Machine-learning estimates, not calculations

ML-predicted r2SCAN+rVV10 gives I4/mcm TiSb2(101) on P4/mbm Nb3B2(110) a work of interfacial separation of 3.42 J m-2.
ML-predicted r2SCAN+rVV10 gives a film of Nb(110) on Ta-ended Ta2N(0001) (remark: this method has passed no lab check, and failed one on pairs that react) a work of separation (WoS) of 5.5 J m-2.
ML-predicted r2SCAN+rVV10 gives Pm-3m YbIn(100) on Cc Ga2Se3(010) (remark: this method failed a lab check: work of separation) a work of interfacial separation of 2.13 J m-2.
ML-predicted r2SCAN+rVV10 gives a TiGe2(111)/HfS3(001) stack (remark: this method failed a lab check: work of separation) a work of interfacial separation of 0.31 J m-2.
ML-predicted r2SCAN+rVV10 gives Im-3m Ta(111) on I4/mmm Gd2BiO2(103) a work of interfacial separation of 2.8 J m-2.
ML-predicted r2SCAN+rVV10 gives P-6m2 ZrTe(10-11) on Fm-3m Rb2Se(111) (remark: this method failed a lab check: work of separation) a work of interfacial separation of 0.72 J m-2.
ML-predicted r2SCAN+rVV10 predicts that P-3m1 Zr5Te6(10-10) on P-3m1 PdTe2(0001) has a work of interfacial separation of 0.8 J m-2.
ML-predicted r2SCAN+rVV10 gives a Cr5B3(101)/SrBi2Ta2O9(100) stack (remark: this method failed a lab check: work of separation) a work of interfacial separation of 3.4 J m-2.
ML-predicted r2SCAN+rVV10 predicts that Ir(111) on MoN(0001) (δ-MoN structure) (remark: this method has passed no lab check, and failed one on pairs that react) has a work of separation (WoS) of 3.25 J m-2.
ML-predicted r2SCAN+rVV10 predicts that a MgI2(0001)/K2SiF6(111) stack has a work of interfacial separation of 0.16 J m-2.
ML-predicted r2SCAN+rVV10 gives a ZrIr3(110)/Ta3Al2C(110) stack a work of interfacial separation of 5.76 J m-2.
ML-predicted r2SCAN+rVV10 predicts that a PdCu3(110)/LaNi2(110) stack has a work of interfacial separation of 3.75 J m-2.
ML-predicted r2SCAN+rVV10 gives a Sc2C(0001)/PbSe(100) stack (remark: this method failed a lab check: work of separation) a work of interfacial separation of 2.38 J m-2.
ML-predicted r2SCAN+rVV10 gives a Ni2B(101)/As(0001) stack a work of interfacial separation of 1.88 J m-2.
ML-predicted r2SCAN+rVV10 gives Pnnm OsP2(010) on P63/mmc Al5C3N(0001) a work of interfacial separation of 0.86 J m-2.
ML-predicted r2SCAN+rVV10 predicts that a film of La(001) on Ta-ended Ta2B(001) (remark: this method has passed no lab check, and failed one on pairs that react) has a work of separation (WoS) of 2.46 J m-2.